Surrogate-model predictions

According to estimated r²SCAN+rVV10, the ErAs(100) [Fm-3m]/WSi2(001) [I4/mmm] interface has a work of separation W_sep of 1.7 J/m².

According to estimated r²SCAN+rVV10, I4/m Zr5Te4(110) on Fm-3m YP(100) has a work of separation W_sep of 1 J/m².

According to estimated r²SCAN+rVV10, the WB(001) [I4_1/amd]/Cr3Si(100) [Pm-3n] interface has a work of separation W_sep of 5.4 J/m².

At the estimated r²SCAN+rVV10 level, CuPd(110) bonded to ε-TaN-type TaN(11−20) (remark: this method has passed no lab check, and failed one on pairs that react) shows a work of separation W_sep of 2.2 J/m².

At the estimated r²SCAN+rVV10 level, R-3m PtCoO2(11-20) on P63/mmc Mg(0001) shows a work of separation W_sep of 2.8 J/m².

At the estimated r²SCAN+rVV10 level, Ce(001) on TiN(110) (rock salt structure) (remark: this method has passed no lab check, and failed one on pairs that react) shows a work of separation W_sep of 3.4 J/m².

At the estimated r²SCAN+rVV10 level, the LaCu2(10-11) [P6/mmm]/BiFeO3(11-20) [R3c] interface (remark: this method failed a lab check: work of separation) shows a work of separation W_sep of 2.6 J/m².

According to estimated r²SCAN+rVV10, R-3m KYS2(0001) on P63/mmc MoS2(0001) has a work of separation W_sep of 0.2 J/m².

At the estimated r²SCAN+rVV10 level, the Y4C5(010) [Pbam]/ZnO(0001)A [P6_3mc] interface (remark: this method failed a lab check: work of separation) shows a work of separation W_sep of 3.1 J/m².

At the estimated r²SCAN+rVV10 level, Rh(111) on BiOCl(001) (matlockite structure) (remark: this method failed a lab check: a work of adhesion's change between two substrates) shows a work of separation W_sep of 0.6 J/m².

According to estimated r²SCAN+rVV10, Pnma PtGe(001) on C2/m Lu2Si2O7(110) (remark: this method failed a lab check: work of separation) has a work of separation W_sep of 0.8 J/m².

At the estimated r²SCAN+rVV10 level, the Ag(110) [Fm-3m]/MoP(0001) [P-6m2] interface shows a work of separation W_sep of 2.8 J/m².